| Compound | Space group | Theory | net magnetization [μ_B/atom] |
|---|---|---|---|
| Rb2PbBrCl3F2 | P-1 | ML-r2SCAN+rVV10 | 0.000 |
| CuP2O6 | C2/c | ML-r2SCAN+U+rVV10 | 0.001 |